Machine-learning estimates, not calculations

ML-hybrid DFT (HSE06) predicts that the Ni_{i}-Cu_{Si} associate in diamond cubic Si (remark: shallow levels aren't counted) has a charge-state transition level (0/−1) referenced to the VBM of 0.5 eV.
ML-predicted hybrid DFT (HSE06) gives the S_{N}-P_{O} associate in sinoite (Si2N2O) (remark: shallow levels aren't counted) a charge-state transition level (+2/+1) referenced to the VBM of 0.58 eV.
ML-estimated hybrid DFT (HSE06) predicts that the Cl_{i}-Ba_{Al} associate in α-Al2O3 (remark: shallow levels aren't counted) has a charge-state transition level (+2/+1) referenced to the VBM of 0.8 eV.
surrogate hybrid DFT (HSE06) gives the N_{i}-Mn_{Al} associate in wurtzite AlN (remark: shallow levels aren't counted) a charge-state transition level (−1/−2) referenced to the VBM of 3.85 eV.
ML-predicted hybrid DFT (HSE06) gives the Li_{i}-Sr_{Ga} associate in wurtzite GaN (remark: shallow levels aren't counted) a charge-state transition level (+1/0) referenced to the VBM of 0.33 eV.
ML-estimated hybrid DFT (HSE06) gives the Ge_{Ga}-B_{Ga} associate in beta-Ga2O3 (C2/m, No. 12) (remark: shallow levels aren't counted) a charge-state transition level (+2/+1) referenced to the VBM of 0.29 eV.
ML-predicted hybrid DFT (HSE06) predicts that the Li_{i}-C_{i} associate in wurtzite ZnO (P6_3mc, No. 186) (remark: shallow levels aren't counted) has a charge-state transition level (+3/+2) referenced to the VBM of 0.55 eV.
ML-hybrid DFT (HSE06) gives the Sr_{Hf}-Mo_{Hf} associate in monoclinic HfO2 (P2_1/c, No. 14) (remark: shallow levels aren't counted) a charge-state transition level (0/−1) referenced to the VBM of 3.09 eV.
ML-predicted hybrid DFT (HSE06) predicts that the Sr_{Ga}-Ni_{Ga} associate in zinc-blende GaP (F-43m, No. 216) (remark: shallow levels aren't counted) has a charge-state transition level (+1/0) referenced to the VBM of 0.04 eV.
ML-hybrid DFT (HSE06) gives the Mg_{Zn}-La_{Ga} associate in monoclinic InGaZnO4 (P2/m, No. 10) (long-range-ordered alloy) (remark: shallow levels aren't counted) a charge-state transition level (+1/0) referenced to the VBM of 0.31 eV.
ML-hybrid DFT (HSE06) gives interstitial Be next to interstitial Na in alpha-quartz SiO2 (P3221) (remark: shallow levels aren't counted) a charge-state transition level (+1/−1) referenced to the VBM of 6.78 eV.
ML-predicted hybrid DFT (HSE06) predicts that the O_{i}-S_{O} associate in monoclinic ZrO2 (remark: shallow levels aren't counted) has a charge-state transition level (+6/+4) referenced to the VBM of 0.65 eV.
ML-estimated hybrid DFT (HSE06) predicts that a vacancy of O next to a vacancy of Si in HfSiO4 (I41/amd) (remark: shallow levels aren't counted) has a charge-state transition level (−3/−4) referenced to the VBM of 5.72 eV.
ML-hybrid DFT (HSE06) predicts that vanadium at a substitutional site complexed with carbon at a substitutional site in Ge-I (remark: shallow levels aren't counted) has a charge-state transition level (+1/−1) referenced to the VBM of 0.21 eV.
estimated hybrid DFT (HSE06) gives the K_{La}-C_{La} associate in hexagonal La2O3 (remark: shallow levels aren't counted) a charge-state transition level (+3/+2) referenced to the VBM of 0.48 eV.
surrogate hybrid DFT (HSE06) predicts that Mg on B's site next to Ta on B's site in h-BN (P63/mmc) (remark: shallow levels aren't counted) has a charge-state transition level (+2/+1) referenced to the VBM of 0.58 eV.
ML-predicted hybrid DFT (HSE06) predicts that Li on Ge's site next to S on Si's site in zinc-blende SiGe (F-43m) (an ordered alloy) (remark: shallow levels aren't counted) has a charge-state transition level (+1/0) referenced to the VBM of 0.14 eV.
estimated hybrid DFT (HSE06) predicts that S on O's site next to a vacancy of Ge in alpha-quartz GeO2 (P3121) (remark: shallow levels aren't counted) has a charge-state transition level (+1/0) referenced to the VBM of 2.85 eV.
estimated hybrid DFT (HSE06) gives Ga on Mo's site next to interstitial Mn in 2H-MoS2 (P63/mmc) (remark: shallow levels aren't counted) a charge-state transition level (0/−1) referenced to the VBM of 0.68 eV.
ML-hybrid DFT (HSE06) predicts that Li on Hf's site next to interstitial H in HfZrO4 (Pc) (an ordered alloy) (remark: shallow levels aren't counted) has a charge-state transition level (−2/−4) referenced to the VBM of 4.69 eV.
ML-estimated hybrid DFT (HSE06) gives a vanadium interstitial complexed with beryllium at the silicon position in 4H-SiC (P6_3mc, No. 186) (remark: shallow levels aren't counted) a charge-state transition level (+1/0) referenced to the VBM of 1.4 eV.
ML-hybrid DFT (HSE06) predicts that the S_{N}-Re_{Si} associate in beta-Si3N4 (remark: shallow levels aren't counted) has a charge-state transition level (+3/+2) referenced to the VBM of 0.22 eV.
ML-hybrid DFT (HSE06) predicts that the Ta_{W}-Si_{S} associate in 2H-WS2 (P6_3/mmc, No. 194) (remark: shallow levels aren't counted) has a charge-state transition level (−1/−2) referenced to the VBM of 1.3 eV.
ML-estimated hybrid DFT (HSE06) predicts that the Cl_{i}-Be_{Ga} associate in ZB GaAs (remark: shallow levels aren't counted) has a charge-state transition level (0/−1) referenced to the VBM of 1.09 eV.
ML-estimated hybrid DFT (HSE06) gives the Si_{Sc}-Hf_{Sc} associate in bixbyite Sc2O3 (remark: shallow levels aren't counted) a charge-state transition level (0/−2) referenced to the VBM of 5.35 eV.
ML-hybrid DFT (HSE06) predicts that the H_{i}-Y_{C} associate in cubic C (Fd-3m, No. 227) (remark: shallow levels aren't counted) has a charge-state transition level (+2/+1) referenced to the VBM of 0.46 eV.
surrogate hybrid DFT (HSE06) predicts that the V_{In}-Ge_{In} associate in zinc-blende InP (F-43m, No. 216) (remark: shallow levels aren't counted) has a charge-state transition level (−1/−2) referenced to the VBM of 0.75 eV.
ML-predicted hybrid DFT (HSE06) gives the Ta_{Zn}-Sn_{Zn} associate in sphalerite ZnTe (remark: shallow levels aren't counted) a charge-state transition level (+1/0) referenced to the VBM of 1.71 eV.
ML-predicted hybrid DFT (HSE06) predicts that interstitial Fe next to interstitial O in bixbyite In2O3 (Ia-3) (remark: shallow levels aren't counted) has a charge-state transition level (+2/+1) referenced to the VBM of 1.31 eV.